Surrogate-model predictions

P-3m1 La2O3(01-11) on R-3m Bi2Se3(0001) by estimated r²SCAN+rVV10 → work of interfacial separation 0.4 J m⁻²
RhTe(10-10) with a FePt(001) overlayer by estimated r²SCAN+rVV10 → work of interfacial separation 3 J m⁻²